Machine-learning estimates, not calculations

When P63/mmc Be(0001) on Pbam Pb3O4(110) is calculated with ML-predicted r2SCAN+rVV10 (remark: this method failed a lab check: work of separation), the work per unit area to separate the interface into two free surfaces is 0.88 J m-2.
We ran ML-predicted r2SCAN+rVV10 on Pm-3m HoTl(111) on P63/mmc Ta2AlC(0001) and found that its work per unit area to separate the interface into two free surfaces is 3.24 J m-2.
We ran ML-predicted r2SCAN+rVV10 on the monoclinic Ta2Te3 (20-1)/cubic TiRu (100) interface and found that its work per unit area to separate the interface into two free surfaces is 1.85 J m-2.
We ran ML-predicted r2SCAN+rVV10 on the tetragonal MgF2 (110)/orthorhombic BaAu2P4 (011) interface and found that its work per unit area to separate the interface into two free surfaces is 0.51 J m-2.
When the tetragonal Ti5Si4 (101)/β-Co (111) interface is calculated with ML-predicted r2SCAN+rVV10, the work per unit area to separate the interface into two free surfaces is 3.96 J m-2.
We ran ML-predicted r2SCAN+rVV10 on the cubic FeRh (100)/hexagonal CrSb (0001) interface and found that its work per unit area to separate the interface into two free surfaces is 3.62 J m-2.
We ran ML-predicted r2SCAN+rVV10 on the rhombohedral Ni3C (01-12)/cubic YZn (111) interface and found that its work per unit area to separate the interface into two free surfaces is 4.19 J m-2.
We ran ML-predicted r2SCAN+rVV10 on Fd-3m Ti2C(111) on R3m InSe(0001) (remark: this method failed a lab check: work of separation) and found that its work per unit area to separate the interface into two free surfaces is 2.66 J m-2.
When the orthorhombic KO (010)/cubic GaP (110) interface is calculated with ML-predicted r2SCAN+rVV10, the work per unit area to separate the interface into two free surfaces is 0.46 J m-2.
When the MAX-phase Ti2GaN (0001)/orthorhombic ZrTe5 (010) interface is calculated with ML-predicted r2SCAN+rVV10, the work per unit area to separate the interface into two free surfaces is 2.19 J m-2.
When the hexagonal PtSn (10-10)/cubic TiN (100) interface is calculated with ML-predicted r2SCAN+rVV10, the work per unit area to separate the interface into two free surfaces is 1.06 J m-2.
When the cubic CsCl (110)/orthorhombic ScAlN2 (110) [wurtzite (10-10)] interface is calculated with ML-predicted r2SCAN+rVV10, the work per unit area to separate the interface into two free surfaces is 0.63 J m-2.
We ran ML-predicted r2SCAN+rVV10 on the cubic Laves phase LuIr2 (100)/tetragonal LaOCl (001) interface (remark: this method failed a lab check: work of separation) and found that its work per unit area to separate the interface into two free surfaces is 0.66 J m-2.
When the tetragonal Hf3Te2 (001)/tetragonal Pb2ZrTiO6 (110) [perovskite (100)] interface is calculated with ML-predicted r2SCAN+rVV10 (remark: this method failed a lab check: work of separation), the work per unit area to separate the interface into two free surfaces is 0.43 J m-2.
We ran ML-predicted r2SCAN+rVV10 on the cubic TiC (100)/cubic MgTe2 (100) interface (remark: this method failed a lab check: work of separation) and found that its work per unit area to separate the interface into two free surfaces is 0.86 J m-2.
When the hexagonal PdTe (10-10)/cubic ErSb (100) interface is calculated with ML-predicted r2SCAN+rVV10, the work per unit area to separate the interface into two free surfaces is 0.73 J m-2.
When Pm-3m MgAg(100) on P63/mmc Pt2Si3(0001) is calculated with ML-predicted r2SCAN+rVV10, the work per unit area to separate the interface into two free surfaces is 2.53 J m-2.
When the tetragonal Mo3B2 (201)/rock-salt ThGe (100) interface is calculated with ML-predicted r2SCAN+rVV10, the work per unit area to separate the interface into two free surfaces is 2.94 J m-2.
We ran ML-predicted r2SCAN+rVV10 on the fluorite-type PtIn2 (111)/tetragonal Th2N2Te (101) interface (remark: this method failed a lab check: work of separation) and found that its work per unit area to separate the interface into two free surfaces is 0.98 J m-2.
We ran ML-predicted r2SCAN+rVV10 on the hexagonal Re (10-10)/trigonal La2O2S (0001) interface (remark: this method failed a lab check: work of separation) and found that its work per unit area to separate the interface into two free surfaces is 1.37 J m-2.
When I4/mcm Ta2B(101) on R-3m PdCoO2(01-12) is calculated with ML-predicted r2SCAN+rVV10, the work per unit area to separate the interface into two free surfaces is 3.72 J m-2.
We ran ML-predicted r2SCAN+rVV10 on P-6m2 MoP(10-11) on P21/c As2S3(010) (remark: this method failed a lab check: work of separation) and found that its work per unit area to separate the interface into two free surfaces is 1.24 J m-2.
When I4/mmm Pt2Si(112) on Im-3m V(100) is calculated with ML-predicted r2SCAN+rVV10, the work per unit area to separate the interface into two free surfaces is 4.37 J m-2.
We ran ML-predicted r2SCAN+rVV10 on the orthorhombic perovskite BaTiO3 (100)/matlockite-type PbBrF (001) interface and found that its work per unit area to separate the interface into two free surfaces is 0.52 J m-2.